Machine-learning estimates, not calculations

According to surrogate r2SCAN+rVV10, a film of Mo3B2 (201) on MoC (10-10) has a work of separation of 5 J/m².
According to surrogate r2SCAN+rVV10, Fm-3m SnTe(110) on P-3m1 SnS2(0001) has a work of separation of 0.3 J/m².
According to surrogate r2SCAN+rVV10, R-3m MoB2(01-12) on R-3m NiCl2(0001) (remark: this method failed a lab check: work of separation) has a work of separation of 0.7 J/m².
At the surrogate r2SCAN+rVV10 level, a film of GaF3 (01-12) on NaLuS2 (10-14) shows a work of separation of 0.6 J/m².
At the surrogate r2SCAN+rVV10 level, Fd-3m LaRu2(100) on Fd-3m NdMg2(100) shows a work of separation of 2.9 J/m².
According to surrogate r2SCAN+rVV10, P63/mmc Ru(0001) on I4/mcm TiSb2(112) has a work of separation of 3.4 J/m².
At the surrogate r2SCAN+rVV10 level, I4/mmm NbPd3(001) on I-42d ZnGeP2(110) (remark: this method failed a lab check: work of separation) shows a work of separation of 3 J/m².
At the surrogate r2SCAN+rVV10 level, a film of hexagonal NbN (10-10) on Ag2SeO4 (011) (remark: this method failed a lab check: work of separation) shows a work of separation of 0.9 J/m².
At the surrogate r2SCAN+rVV10 level, a film of Au (111) on Hf5Si3 (0001) shows a work of separation of 3.9 J/m².
At the surrogate r2SCAN+rVV10 level, Co (0001)/TaN-terminated ε-TaN-structured TaN (11−21) (remark: this method has passed no lab check, and failed one on pairs that react) shows a work of separation of 3.5 J/m².
According to surrogate r2SCAN+rVV10, La (001)/AlPO4 (10−12) (remark: this method failed a lab check: a work of adhesion's change between two substrates) has a work of separation of 1.3 J/m².
At the surrogate r2SCAN+rVV10 level, a film of LaPb3 (100) on LaBO3 (101) (remark: this method failed a lab check: work of separation) shows a work of separation of 1.2 J/m².